These calculated values have been blurred a little, so none is exact

We ran approximate HSE06 on the C_O-Si_Ga complex in β-Ga2O3 and found that its 0/-1 level, VBM-referenced is 3.64 eV. We ran approximate HSE06 on N at an O site in bixbyite Sc2O3 and found that its E(+2/0) − E_VBM is 2.08 eV. When B substituting for Si and Zn on the Si sublattice on neighbouring sites in silicon is calculated with approximate HSE06 (remark: at or just beyond a band edge in HSE06), the -2/-3 level, VBM-referenced is 0.78 eV. When one N atom in place of a host O atom and Ga substituting for Mg on neighbouring sites in B1 MgO is calculated with approximate HSE06, the E(+1/0) − E_VBM is 1.48 eV. When Al on Si's site next to N on O's site in HfSiO4 [I41/amd] is calculated with approximate HSE06 (remark: Al_Si–N_O(+4) has rearranged away from the named sites), the E(+4/+3) − E_VBM is 0.83 eV. When an extra H atom between lattice sites paired with the V_Al defect at nearest-neighbour distance in θ-Al2O3 [C2/m] is calculated with approximate HSE06, the thermodynamic charge transition level (0/-1) from the valence band is 1.35 eV. We ran approximate HSE06 on one Sn atom in place of a host Hf atom in the first coordination shell of Al occupying one Hf site in monoclinic HfO2 and found that its ε(-1/-3) − E_V is 4.91 eV. We ran approximate HSE06 on W on In's site next to Zr on In's site in c-In2O3 and found that its +4/+3 level relative to the VBM is 2.1 eV. We ran approximate HSE06 on a vacancy of Te next to interstitial H in zinc-blende CdTe and found that its (+3/+1) level measured from the valence band maximum is -0.1 eV. When the Al_Hf-La_Hf complex in Hf0.5Zr0.5O2 in hafnia's polar orthorhombic form, with Hf and Zr in alternate (001) planes is calculated with approximate HSE06 (remark: the host may rearrange around Al_Hf–La_Hf(0)), the thermodynamic charge transition level (0/-2) from the valence band is 1.6 eV. When Zr on Y's site next to Zr on Y's site in cubic Y2O3 [Ia-3] is calculated with approximate HSE06, the +2/0 level, VBM-referenced is 4.77 eV. When P substituting for N next to the Ga vacancy in wurtzite GaN [P63mc] is calculated with approximate HSE06 (remark: P_N–v_Ga can rearrange into a lower defect), the energy of the -2/-3 transition above the valence band top is 3.27 eV. We ran approximate HSE06 on a complex of a vacant oxygen site and a H_i interstitial in sinoite (Si2N2O) (remark: the atom fills the vacancy) and found that its +1/-1 thermodynamic level (from VBM) is 3.66 eV. When the O vacancy beside substitutional N on the O sublattice in monoclinic ZrO2 [P21/c] is calculated with approximate HSE06, the E(+1/0) − E_VBM is 4.31 eV. We ran approximate HSE06 on a vacant O site in the first coordination shell of N at a site normally held by O in B4 ZnO and found that its (+1/-1) level measured from the valence band maximum is 1.93 eV. We ran approximate HSE06 on an empty Si lattice site immediately neighbouring a single N vacancy in β-Si3N4 and found that its +2/+1 level relative to the VBM is 0.52 eV. We ran approximate HSE06 on the N_O-Y_Ti pair in anatase (TiO2) and found that its transition level above valence band (+1/-2) is 2.79 eV. We ran approximate HSE06 on Ga substituting for Zn next to substitutional Li on the Zn site in crystalline InGaZnO4, with Ga and Zn ordered in rows and found that its +1/0 charge-state transition energy above the VBM is 0.16 eV. When a nearest-neighbor pair of a vacant sulfur site and carbon in place of one sulfur atom in bulk 2H-MoS2 is calculated with approximate HSE06, the 0/-1 charge-state transition energy above the VBM is 0.7 eV.